compound & space group & functional & result \\
\hline
tetragonal NbCaPdMg & P4mm, tetragonal & ML-r2SCAN & enthalpy of formation -0.26 eV atom⁻¹ \\
tetragonal LuIn$_{4}$ & I4/m, tetragonal & ML-PBEsol+SOC & electrical resistivity at 300 K 17.7 micro-ohm cm \\